Approximate values: calculated results with some random noise added.

For a Ti<sub>3</sub>Pt<sub>5</sub>/ZnTe(110) Schottky junction (remark: this method failed its lab check), we find the approximate r2SCAN with HSE06 band edges hole injection barrier to be 1.26 eV.
In approximate r2SCAN with HSE06 band edges, the hole injection barrier associated with Sn<sub>3</sub>Mo/a-ZrO<sub>2</sub> (remark: a learned potential made the glass; doubtful) is 3.24 eV.
Approximate r2SCAN with HSE06 band edges | CaMn/a-ZrO<sub>2</sub> (remark: a learned potential made the glass; doubtful) | hole injection barrier | about 4.3 eV
As for ZrGe2 on In2AsP(001) (remark: this method failed a lab check: a barrier's change between two contacts on one III–V crystal; this method failed a lab check: a barrier's change between two nitrides or other such compounds on Si or Ge), the hole injection barrier with approximate r2SCAN with HSE06 band edges comes out at about 0.73 eV.
For the hole injection barrier for a PdBi<sub>2</sub>/GaN(0001) Schottky junction (remark: this method failed its lab check), the approximate r2SCAN with HSE06 band edges value is about 2.3 eV.
At the approximate r2SCAN with hybrid band edges level, the valence band step from Sc<sub>0.6</sub>Si<sub>0.4</sub>O<sub>1.7</sub> to 4H-SiC for a-Sc<sub>0.6</sub>Si<sub>0.4</sub>O<sub>1.7</sub> deposited on 4H-SiC (remark: a learned potential made the glass) is about 2.6 eV.
The approximate r2SCAN with HSE06 band edges number for the hole injection barrier of Cd3Al on amorphous Al2O3 (remark: a learned potential made the glass; doubtful) is about 4.65 eV.
Entry for an Al(100) contact to CaTiO<sub>3</sub>(010) (remark: this method failed a lab check: a barrier's change between two metals on one substrate): approximate r2SCAN+rVV10 with HSE06 band edges hole injection barrier = 3.8 eV.
In the case of a LuB<sub>2</sub>/AlGaAs<sub>2</sub>(110) Schottky junction (remark: this method failed its lab check), the hole injection barrier from approximate r2SCAN with HSE06 band edges is 0.4 eV.
Based on approximate r2SCAN with HSE06 band edges, the hole injection barrier for a W<sub>5</sub>Si<sub>3</sub>/Si(111) Schottky junction, with segregated Mo (remark: this method failed its lab check) is estimated at 0.33 eV.
The hole injection barrier that approximate r2SCAN+rVV10 with HSE06 band edges assigns to a Zr(10-10) contact to Cu<sub>2</sub>MgSiSe<sub>4</sub>(110) (remark: this method failed a lab check: a barrier's change between two metals on one substrate) is about 1.5 eV.
The value we adopt for the approximate r2SCAN with HSE06 band edges hole injection barrier of a VGe<sub>2</sub>/GaSb(110) Schottky junction (remark: this method failed its lab check) is 0.11 eV.
Using approximate r2SCAN with HSE06 band edges, we find that the hole injection barrier for a MoNi<sub>4</sub>/Ge(001) Schottky junction (remark: this method failed its lab check) is 0.30 eV.
In approximate r2SCAN with HSE06 band edges, the hole injection barrier associated with CaTi/a-SiO<sub>2</sub> (remark: a learned potential made the glass; doubtful) is about 6.34 eV.
In this work, the hole injection barrier for a HfGa<sub>3</sub>/SiGe(110) Schottky junction (remark: this method failed its lab check) at the approximate r2SCAN with HSE06 band edges level is about 0.16 eV.
